# Surrogate-model predictions for materials that may not exist (not first-principles results)

RbTmO₂ in R3̄m / ML-r²SCAN / CBM effective mass: 0.56 m_e
PbHg₃CdZn₄Sn₃O₁₆ in P1 / ML-r²SCAN / CBM effective mass: 0.187 m_e
K₂Sc₂NpS₆ in C2/m / ML-r²SCAN+rVV10 / CBM effective mass: 5.5 m_e
LaLiTe₂ in Pmmn / ML-r²SCAN+rVV10 / CBM effective mass: 0.48 m_e
Zn₃MoO₆ in R3̄ / ML-r²SCAN / CBM effective mass: 1.62 m_e
CaPb₂Se₃ in P1 / ML-r²SCAN+rVV10 / CBM effective mass: 0.28 m_e
As₂InRhO₆ in P2₁/c / ML-r²SCAN / CBM effective mass: 1.38 m_e
BaCaY₃Lu₃B₈O₂₃ in P1 / ML-r²SCAN / CBM effective mass: 0.78 m_e
NaSrCrF₆ in P2₁/c / ML-r²SCAN+U / CBM effective mass: 15.4 m_e
Tl₃MnF₇ in Cm / ML-r²SCAN+U / CBM effective mass: 2.06 m_e
Cs₃I₂Br in P3̄m1 / ML-r²SCAN+rVV10 / CBM effective mass: 0.38 m_e
Ho2ZnO4 in Fd-3m / ML-r²SCAN / CBM effective mass: 0.37 m_e